The following values are all machine-learning estimates of the named functional's results, rather than calculations or measurements. Some random noise has been added.

ML-HSE06 pair binding strength (energy by which the neutral pair lies below its separate neutral constituents) for the Sn-on-B substitution in the first coordination shell of a single Zn atom replacing B in bulk hexagonal BN: about 4.11 eV.
For one Zn atom in an interstitial position sitting between the YGa2 film and the SiGe(001) surface (remark: an idealized interface), the ML-r2SCAN dopant segregation energy (positive if the dopant prefers the semiconductor interior to every interface site) is -0.91 eV.
For the Nb_i defect at the interface that Si(111) forms with Lu (remark: an idealized interface), we find the ML-r2SCAN interface segregation energy (lowest-energy interface site minus semiconductor bulk site) to be -3.0 eV.
If ML-HSE06 is used for the first-neighbour pair formed by a single N atom replacing O and Sr substituting for La in LaAlO3 (remark: all defects neutral), the resulting pairwise binding energy is about 0.3 eV.
In this work, the interface segregation energy (lowest-energy interface site minus semiconductor bulk site) for Te substituting for Si at the junction of EuSi2 (ThSi2 type) and Si(001) (remark: an idealized interface) at the ML-r2SCAN level is about -3.9 eV.
Method: ML-HSE06; property: binding energy (neutral pair relative to its separate neutral parts, positive if bound); structure: one Zr atom in place of a host Ti atom next to the Sr vacancy in tetragonal SrTiO3; value: 0.1 eV.
What does ML-r2SCAN give for the interface segregation energy of one O atom in an interstitial position located at the Si(111)/LaGe boundary (remark: an idealized interface)? -1.2 eV.
Result for the vanadium interstitial in the interfacial region of Sr/Si(111) (remark: an idealized interface), ML-r2SCAN level, segregation energy: -2.1 eV.
According to ML-HSE06, the neutral complex binding energy for monolayer WSe2 with N at a site normally held by Se sitting right next to a single Br atom replacing Se equals 1.7 eV.
For an interface holding 11.8 atoms of F per square nanometre between In(101) and Ti-ended Ti5Si3(0001) (Mn5Si3 structure) (remark: not checked against measurements), we find the ML-r2SCAN relaxed work of separation to be 0.3 J/m².
Using ML-r2SCAN, we find that the segregation energy (minimum dopant energy over interface sites minus its energy within the semiconductor) for interstitial B at the Ti3Ir/Si(110) interface (remark: an idealized interface) is about -3.9 eV.
We consider a complex of Nb on a host lattice site and one Be atom in place of a host Ge atom at nearest-neighbour separation in Ge (Fd-3m), for which the ML-HSE06 complex binding energy (sum of the two neutral formation energies minus that of the neutral pair) is about 0.7 eV.
[ML-r2SCAN+rVV10] The separation energy per unit area (after relaxation, impurity kept on the side that minimizes the energy) for Sn(100) on B-type pentoxide-type Ta2O5(100) with 1.2e15 atoms/cm² of S trapped beneath the film (remark: this method failed a lab check: a work of adhesion's change between two substrates) is about 0.55 J/m2.
Next is the RuAl(110)/WC-ended ζ-Fe2N-type W2C(110) boundary decorated with C at a coverage of 0.58 ML (remark: this method has passed no lab check, and failed one on pairs that react), where ML-r2SCAN+rVV10 puts the relaxed adhesion energy (work per area to split the interface, minimized over which surface keeps the impurity) at about 3.7 J/m².
For the Co_i defect held at the dopant-decorated vacancy Bi3V in silicon, ML-HSE06 gives the sequential binding energy (energy with which the preformed neutral cluster holds one further neutral interstitial) as about 1.8 eV.
The ML-HSE06 number for the binding energy (drop in energy from two distant neutral defects to one neutral pair) of Ti substituting for B next to the C-on-N substitution in cubic BN is 3.9 eV.
